About these data: all values are estimated by a machine-learned model of the named method and are neither calculated nor measured. Some random noise has been added.

We report the surrogate DFT-HSE06 binding energy for neutral defects (positive = bound) for As_O–In_Ge in α-quartz GeO₂ (P3₁21) as about 1.98 eV.
For reference, the surrogate r²SCAN+rVV10 relaxed adhesion energy (work per area to split the interface, minimized over which surface keeps the impurity) for the interface between Ce(111) and TiSi₂(111) (C54 type) containing 8.2 atoms of nitrogen per square nanometre (remark: this method has passed no lab check, and failed one on pairs that react) is 1.78 J/m2.
If surrogate DFT-HSE06 is used for the ($\mathrm{Zn_{i}}$–$\mathrm{B_{Si}}$) defect complex in diamond cubic silicon (Fd$\bar{3}$m), the resulting pairing energy for neutral defects (positive = bound) is 1.6 eV.
With surrogate DFT-HSE06, the binding energy (isolated defects minus complex) for neutral pair from neutral constituents for Si on Sn's site next to W on Sn's site in rutile SnO2 (P42/mnm) is about 0.4 eV.
Surrogate DFT-HSE06 puts the binding energy (positive if they attract) (between neutral defects) for the complex formed by Ni in an interstitial position and S at a substitutional site in Ge at 1.2 eV.
Here the segregation energy (minimum dopant energy over interface sites minus its energy within the semiconductor) for carbon substituting for Si at the junction of CuAl (relaxed from COD 9017528) and Si(100) (remark: an idealized interface) is given by surrogate DFT-r2SCAN as -0.40 eV.
Applied to CuPd(110) on rock salt-type VN(001) with 2.7e14 titanium atoms per square centimetre trapped beneath the film (remark: not checked against measurements), surrogate DFT-r2SCAN gives the film-substrate work of separation (including relaxation, with the impurity remaining on the surface where it is more stable) as 1.3 J/m2.
The table lists the surrogate r²SCAN+rVV10 relaxed adhesion energy (work per area to split the interface, minimized over which surface keeps the impurity) for zircon-type ScPO₄(100) coated with Mo(110), with 11.8 carbon atoms per square nanometre at the boundary (remark: this method failed a lab check: a work of adhesion's change between two substrates) as 0.74 J/m2.
If surrogate DFT-HSE06 is used for a Hf–Au defect pair (Hf_Si–Au_i) in zinc-blende SiGe (chemically ordered alloy), the resulting pairing energy (energy cost of separating the pair) for neutral defects is about 2.6 eV.
The segregation energy (dopant energy at the best interface site minus that inside the semiconductor) obtained with surrogate DFT-r2SCAN for the Zn_Si substitutional defect at the interface of SiGe(110) with an overlayer of WSi₂ (remark: an idealized interface) is -1.2 eV.
The table lists the surrogate DFT-HSE06 total binding energy (neutral cluster relative to all its separate neutral parts, positive if bound) for the Al2Bi2V cluster in α-Ge as 4.29 eV.
Property: binding energy (neutral defects, positive = bound); system: F on O's site next to interstitial Pd in HfO2 (Pca21); surrogate DFT-HSE06 value: 0.6 eV.
For the binding energy (positive if they attract) (between neutral defects) of the palladium–vacancy pair in α-Ge, surrogate DFT-HSE06 yields about 1.80 eV.
Surrogate DFT-HSE06 puts the pairing energy for neutral defects (isolated defects minus complex) for an interstitial iron atom adjacent to a vanadium-for-germanium substitution in zinc-blende Si0.5Ge0.5 (F-43m, an ordered alloy) at 1.28 eV.
The entry for an interstitial hafnium atom where RhSi meets SiGe(110) (remark: an idealized interface) records the surrogate DFT-r2SCAN bulk-to-interface transfer energy (dopant energy at the best interface site minus that in the semiconductor) as about -3.2 eV.
This section concerns Ni(001) deposited over 6.9e14 sulfur atoms per square centimetre on In₂O₃(110) (bixbyite type) (remark: this method failed a lab check: a work of adhesion's change between two substrates), whose relaxed adhesion energy (work per area to split the interface, minimized over which surface keeps the impurity) in surrogate r²SCAN+rVV10 is 0.3 J/m2.
Here the attachment energy (one extra neutral interstitial joining a neutral cluster, positive if bound) for a single lithium interstitial attached to the vacancy-dopant cluster Se2V in diamond-cubic Ge (Fd-3m, No. 227) is given by surrogate DFT-HSE06 as 1.75 eV.
In surrogate DFT-HSE06, the E_bind (isolated defects minus complex) for neutral defects associated with the (Nᵢ–Br_Ge) defect complex in diamond-cubic germanium (No. 227) is about 1.7 eV.
